Estimates, from a fitted model

# ML-estimated formation energy [eV/atom]; ML-estimated bulk modulus [GPa]; ML-estimated Young's modulus E [gigapascals]
BNb3 (Pm-3n): -0.36 222 290
NaB: 0.03 33.7 49
Sn2Se3: -0.44 32.5 37
V₂Si₅: -0.35 163 330
Nb₃.₄Si₀.₆: -0.25 183 220
Ni₁.₆₄₂Li₁₄.₇₇₈Si₄: -0.24 34.8 57
SiAgPO: -1.01 56 76
K2NaLuCl6: -2.42 21.1 27
HfMg: -0.01 66 90
LiClO₃: -0.78 27.4 39
BiCo: 0.10 107 140
ErZn₂: -0.44 72 110
RuPtF₆: -1.59 25.2 39
ordered In₀.₆₂₅Ga₀.₃₇₅ (I4/mcm): -0.03 48.4 32
PbCuO₃: -0.86 54 75
RbIn₂NiCl₉: -1.41 17.5 22